Estimates, from a fitted model

Columns: ML-estimated work function [eV]; ML-estimated rigidity [GPa]; ML-estimated formation enthalpy per atom [eV/atom]
R-3m TiPBr 4.97 22 -1.2
KH4C2Se2N3 4.65 6.0 -0.12
Sb1.5Te4SnBi0.5 5.10 19 -0.23
ZnCd(OCN)4 5.31 15 -0.61
BaMo2O5 3.47 54 -2.4
Cmc21 Gd3GaS6 4.63 32 -2.0
Lu0.9Er0.1 3.25 29 -0.12
Pd0.92Ni0.08 5.23 52 -0.01
Pr3Fe 2.78 14 -0.04
HfS1.6Se0.4 5.38 27 -1.7
C4Se2BrN2Cl 5.15 5.7 0.31
La0.53Ca0.47B6 2.77 150 -0.46
La0.33Gd0.67B6 2.99 110 -0.49
Cd2Sb2W2Se11 5.32 16 -0.35
C2/m Mn3S4 4.81 28 -0.9
Sr5Te3 2.53 19 -1.4
CaCuSeCl 4.93 20 -1.6
Mo0.05Nb0.95 4.30 36 -0.03
Na3InSe3 4.07 10 -1.1
Ga3P 4.50 39 -0.22
aluminum monoselenide (AlSe) 5.36 18 -1.0
WBe2 4.55 170 -0.25
SnCl5CI3N2 5.21 4.5 -0.22
MnBi1.6In0.4Te4 4.76 18 -0.30
SbTe2 5.08 16 -0.08
P63mc NiCON 5.34 37 -0.44
Ga6Gd 3.99 38 -0.35
Sr2P 2.69 18 -1.0
BiSeCl 5.16 13 -0.67
PrTlCr2Ni2 3.59 40 -0.16
Si0.915Pb0.085 4.76 51 0.05
BaCu6 3.00 25 -0.02